Rough figures, taken from calculations and perturbed at random

1. α-Al2O3 (R-3c), La on Al's site next to Y on Al's site: approximate HSE ε(0/-) − Ev 7.75 eV
2. monoclinic hafnium(IV) oxide (P21/c, No. 14), substitutional C impurity at the O site next to a substitutional N impurity at the O site (C_O–N_O): approximate HSE (remark: C_O–N_O(+7) may not be converged; the host may rearrange around C_O–N_O(+5); a level of C_O–N_O may be missing) ε(7+/5+) − Ev 0.51 eV
3. monoclinic ordered Hf0.5Zr0.5O2 (Pc, No. 7), substitutional Ti impurity at the Hf site next to an interstitial H atom (Ti_Hf–H_i), an ordered alloy: approximate HSE ε(+/0) − Ev 3.48 eV
4. α-quartz silicon(IV) oxide, substitutional P impurity at the Si site next to an O vacancy defect (P_Si–Vac_O): approximate HSE (remark: P_Si–v_O(-3) is lower with its parts further apart; P_Si–v_O(-3) may not be converged; at or just beyond a band edge in HSE06) ε(-/3-) − Ev 8.49 eV